At the ML-r2SCAN level, MgNiPtIn [F-43m, No. 216] shows an interband ε2 (5 eV) of 6.27.

At the ML-r2SCAN level, YAuGa₂Sn [Imm2, No. 44] shows an interband ε2 (5 eV) of 6.38.

According to ML-r2SCAN, La₂Ga₆AgBiAu₁₀ [P6/mmm, No. 191] has an interband ε2 (5 eV) of 5.87.

According to ML-r2SCAN, HoPdIn [P-62m, No. 189] has an interband ε2 (5 eV) of 6.97.